Machine-learning estimates, not calculations

Crystal & Symmetry & System & Method & Remark & Result \\
\hline
monoclinic HfO2 & - & Ni interstitial neighboring Ca incorporated on the Hf sublattice & estimated HSE06 & - & pairing energy (> 0 is attractive) for (Ca_Hf–Ni_i)^{-} from Ca_Hf^{2-} + Ni_i^{+} 0.97 eV \\
rutile SnO2 & P42/mnm & Sb on Sn's site next to Se on O's site & surrogate HSE06 & shallow levels aren't counted & (3+/5+) transition level above the valence band 0.25 eV \\
monoclinic ZrO2 & P21/c & As on O's site next to Ca on Zr's site & ML-predicted HSE06 & shallow levels aren't counted & (0/+) donor level above the valence band 2.65 eV \\
θ-Al2O3 & C2/m & vacancy of O next to interstitial Mn & ML-predicted HSE06 & - & pairing energy (> 0 is attractive) for (Vac_O–Mn_i)^{0} from Vac_O^{0} + Mn_i^{0} 0.93 eV \\
wurtzite GaN & - & Sn incorporated on the Ga sublattice neighboring Cl incorporated on the N sublattice & ML-HSE06 & shallow levels aren't counted & (+/3+) transition level above the valence band 2.13 eV \\
beta-Si3N4 & - & Ti incorporated on the Si sublattice neighboring Ti incorporated on the Si sublattice & ML-predicted HSE06 & - & pairing energy (> 0 is attractive) for (Ti_Si–Ti_Si)^{0} from Ti_Si^{0} + Ti_Si^{0} 0.09 eV \\
sinoite (Si2N2O) & - & Li incorporated on the Si sublattice neighboring F incorporated on the O sublattice & ML-estimated HSE06 & shallow levels aren't counted & (4-/2-) transition level above the valence band 6.39 eV \\
cubic diamond (C) & - & substitutional S atom neighboring a substitutional Ru atom & ML-HSE06 & shallow levels aren't counted & (-/0) acceptor level above the valence band 4.26 eV \\